These calculated values have been blurred a little, so none is exact

zincite (zinc monoxide), vacancy-indium pair (V_Zn–In_Zn) by approximate DFT-HSE06 => binding energy (> 0 is attractive) for In_Zn• + V_Zn′ ⇌ (In_Zn–V_Zn)× 0.69 eV
hafnium(IV) silicate (HfSiO₄) in #141, oxygen divacancy (V_O–V_O) by approximate DFT-HSE06 => binding energy (> 0 is attractive) for V_O× + V_O• ⇌ (V_O–V_O)• 0.89 eV
4H-carborundum, vacancy-phosphorus pair (V_Si–P_C) by approximate DFT-HSE06 (remark: P_C–v_Si(-1) can rearrange into a lower defect; P_C–v_Si can rearrange into a lower defect; v_Si can rearrange into a lower defect) => binding energy (> 0 is attractive) for P_C• + V_Si′′ ⇌ (P_C–V_Si)′ 3.49 eV
beta-gallium sesquioxide, sulfur-sulfur pair (S_O–S_O) by approximate DFT-HSE06 (remark: S_O–S_O(+4) may not be converged; the host may rearrange around S_O–S_O(+4)) => (4+/2+) defect level above the top of the valence band 1.03 eV